Neural-network predictions for known or invented materials:

tetragonal Cu₂GaBS₄ (I4̄), Ca_Ga center, in the growth that favours it most; ML-r2SCAN with HSE06 band edges (remark: further charges may be stable); formation energy for EF in the middle of the band gap: 1.10 eV
Al2SbO4 (P4/nnc), Mo on O's site, in the growth that favours it most; ML-r2SCAN+rVV10 with HSE06 band edges (remark: further charges may be stable); formation energy for EF in the middle of the band gap: 6.51 eV
rhombohedral WBS₃ (R3m), Hᵢ center; an ML model of the study of a defect (r2SCAN+rVV10, against HSE06's band edges) (remark: further charges may be stable); defect formation energy for a midgap Fermi level, minimized over the allowed atomic chemical potentials: 2.30 eV
triclinic Cs₃PbSn₂Br₉ (P1), Hᵢ center; an ML model of the study of a defect (r2SCAN+rVV10, against HSE06's band edges) (remark: further charges may be stable); defect formation energy for a midgap Fermi level, minimized over the allowed atomic chemical potentials: 1.37 eV